Machine-learning estimates for real and hypothetical materials

According to ML-PBE0, F₅Na₂Y in #62 has an enthalpy of formation of -3.58 eV/atom.
At the ML-r2SCAN+rVV10 level, Sc₂Y in #62 shows an enthalpy of formation of 0.04 eV/atom.